Rough figures, taken from calculations and perturbed at random

Formula, Space group, Case, Method, Remark, Result
alpha-Al2O3, R-3c, (F_O + Mg_Al) complex, approximate hybrid DFT (HSE06), -, binding energy for F_O[-1] + Mg_Al[-1] → (F_O–Mg_Al)[-2] (> 0 is attractive) 0.18 eV
GaN, -, (Ca_Ga + Sc_Ga) complex, approximate hybrid DFT (HSE06), -, binding energy for Ca_Ga[-1] + Sc_Ga[0] → (Ca_Ga–Sc_Ga)[-1] (> 0 is attractive) -0.29 eV
2H-MoS2, P63/mmc, C on S's site next to a vacancy of S, approximate hybrid DFT (HSE06), -, binding energy for C_S[-1] + V_S[0] → (C_S–V_S)[-1] (> 0 is attractive) 1.23 eV
sinoite (Si2N2O), -, (V_O + V_O) complex, approximate hybrid DFT (HSE06), -, binding energy for Fermi energy at mid-gap (> 0 is attractive) 0.28 eV
alpha-quartz SiO2, P3221, C on O's site next to interstitial H, approximate hybrid DFT (HSE06), -, binding energy for C_O[-1] + H_i[+1] → (C_O–H_i)[0] (> 0 is attractive) 4.12 eV
tetragonal GeO2, -, (Si_Ge + V_Ge) complex, approximate hybrid DFT (HSE06), the host may rearrange around Si_Ge–v_Ge(0); Si_Ge–v_Ge can rearrange into a lower defect, transition level (0/-2) above Ev 1.32 eV
InGaZnO4, P2/m, "(F_O + Li_Zn) complex, ordered alloy", approximate hybrid DFT (HSE06), -, binding energy for F_O[+1] + Li_Zn[0] → (F_O–Li_Zn)[+1] (> 0 is attractive) 0.27 eV
monoclinic HfO2, P2_1/c, (Si_Hf + Cu_i) complex, approximate hybrid DFT (HSE06), -, acceptor level (0/-1) below Ec 1.01 eV
zinc-blende ZnSe, F-43m, N on Se's site next to interstitial H, approximate hybrid DFT (HSE06), -, binding energy for N_Se[-1] + H_i[+1] → (N_Se–H_i)[0] (> 0 is attractive) 2.27 eV
Si, -, (Ge_Si + F_i) complex, approximate hybrid DFT (HSE06), -, transition level (+1/-1) above Ev 0.86 eV
ordered ferroelectric Hf0.5Zr0.5O2, -, "interstitial Cu diffusion, q = +2, unpaired electrons: 1", approximate DFT (r2SCAN), -, ΔEm ([1 0 0] direction) 2.08 eV
bixbyite In2O3, Ia-3, (Ga_In + V_In) complex, approximate hybrid DFT (HSE06), -, binding energy for Ga_In[0] + V_In[-1] → (Ga_In–V_In)[-1] (> 0 is attractive) 0.79 eV